A Na interstitial defect in monoclinic TiSi2N4 in P21/m (in the growth that favours it most) was studied in ML-r2SCAN with HSE06 band edges (remark: further charges may be stable), where its formation energy (E_F = E_g/2) equals 0.72 eV.
trigonal AgLiSrS2 in P3m1 was studied in ML-HSE, where its estimated E_gap equals 2.70 eV.
Within ML-r²SCAN, MgTi2RhO6 in R3 (remark: without LO-TO splitting) is found to have a top zone-centre optical mode of 685 1/cm.
Within ML-HSE06+D3, Cd4TeSe2O in I-42m is found to have an estimated E_gap of 0.97 eV.